Estimates, from a fitted model

Columns: ML-estimated room-temperature thermal conductivity [W/(cm K)]; ML-estimated Debye temperature [K]
Ag₂MoS₄ | 0.0130 175
Cr₃As (I4̄) | 0.059 420
RbNbTe₃ | 0.0089 139
LiTbW₂O₈ | 0.0275 341
CaGa2P2 | 0.069 393
Ba₂TmTaO₆ | 0.0342 430
TlLiS | 0.0103 160
S2Ge0.5Si0.5 | 0.0363 286
Mn₅Al | 0.090 444
MgSn0.92Pd0.08N2Yb0.02O0.03 | 0.134 536
SrH₂O₂ | 0.081 337
In3SbSe3 (R3m) | 0.0116 179
SmTmTe₃ | 0.0085 189
CaSe₃ | 0.0130 228
Ho₂Te₃ | 0.0136 193
Ba₀.₂₂₀₉Ca₀.₇₈₃₁Mg₀.₉₈₂Fe₀.₀₁₁Mn₀.₀₀₃C₂O₆ | 0.0401 529